{"compound": "Cs₄TlGe₇Ti₄Nb₇O₄₂", "space_group": "P1, #1", "system": "(11̄0) facet", "method": "ML-r²SCAN", "surface energy γ [J m-2]": 0.7}
{"compound": "Cs₂CaHgF₆", "space_group": "Fm3̄m, #225", "method": "ML-r2SCAN, quasi-harmonic to first order", "average linear CTE at 300 K (r2SCAN) [ppm/°C]": 16}
{"compound": "1L-PbI₂ on a Pb(111) electrode", "method": "ML-r2SCAN+rVV10 with HSE06 band edges", "remark": "this method failed a lab check", "electron Schottky barrier [eV]": -0.3}
{"compound": "Ca2Zn5Ge", "space_group": "Cmcm", "system": "(110) surface", "method": "ML-r²SCAN", "electron work function [eV]": 3.3}
{"compound": "InYO₃", "space_group": "R3̄m, #166", "method": "ML-r²SCAN", "estimated band gap [eV]": 2.8}
{"compound": "film of MgCu₂(111) (Fd3̄m) on Na₂HgO₂(001) (I4/mmm)", "method": "ML-r2SCAN+rVV10", "remark": "this method failed a lab check", "interfacial work of separation [J m-2]": 2.0}
{"compound": "AlAs–AlₓGa₁₋ₓP (x = 0.5625) heterointerface (substrate: GaAs(001))", "method": "ML-HSE06+SOC", "remark": "this method failed a lab check", "valence-band offset (AlAs minus Al₀.₅₆₂₅Ga₀.₄₃₇₅P) [eV]": 0.1}
{"compound": "In₀.₅₆₂₅Al₀.₂₅Ga₀.₁₈₇₅As₀.₂₅P₀.₇₅–InAs₁₋ₓPₓ (x = 0.875) heterointerface (substrate: InP(001))", "method": "ML-HSE06+SOC", "remark": "this method failed a lab check", "conduction-band offset (InAs₀.₁₂₅P₀.₈₇₅ minus In₀.₅₆₂₅Al₀.₂₅Ga₀.₁₈₇₅As₀.₂₅P₀.₇₅) [eV]": -0.3}
{"compound": "nickel-boron amorphous alloy (87 at.% Ni and 13 at.% B)", "method": "ML-r²SCAN", "remark": "a learned potential made the glass; the modulus is about 15% above a fully relaxed glass's", "Young's modulus E [GPa]": 127}
{"compound": "La₂Sn₅/GaAs(001) stack", "method": "ML-r²SCAN", "interfacial energy γ [J m-2]": 0.0}
{"compound": "MgScI₄", "space_group": "P3m1, #156", "method": "ML-HSE", "estimated band gap [eV]": 0.8}
{"compound": "BaHfₓTi₁₋ₓO₃ (x = 0.75)–KTaO₃ heterointerface (substrate: LaAl₀.₂₅Sc₀.₇₅O₃(001))", "method": "an ML model of a dielectric-dependent hybrid+SOC", "remark": "this method failed a lab check", "valence-band offset (BaHf₀.₇₅Ti₀.₂₅O₃ minus KTaO₃) [eV]": -0.1}